Machine-learning estimates, not calculations

When a tetragonal Hf3Si2(100)/HfO2(010) (Pbca) junction is calculated with ML-estimated r2SCAN+rVV10 (remark: this method failed a lab check: work of separation), the work of separation per unit area is 2.6 J/m^2.

We ran ML-estimated r2SCAN+rVV10 on an orthorhombic Cu2GeTe3(010)/orthorhombic BaAg2(011) junction and found that its work of separation per unit area is 1.3 J/m^2.

When an orthorhombic BaPd(111)/orthorhombic Ca2Sn(001) junction is calculated with ML-estimated r2SCAN+rVV10 (remark: this method failed a lab check: work of separation), the work of separation per unit area is 1.1 J/m^2.

We ran ML-estimated r2SCAN+rVV10 on a hexagonal BeO(11-20)/monoclinic LuNbO4(110) junction and found that its work of separation per unit area is 1.1 J/m^2.